{"compound": "lithium orthoborate (Li3BO3)", "space_group": "P2_1/c, no. 14", "system": "H interstitial defect, in the growth that favours it most", "method": "ML-r2SCAN with HSE06 band edges", "remark": "further charges may be stable", "formation energy with Fermi level in mid gap [eV]": 2.1}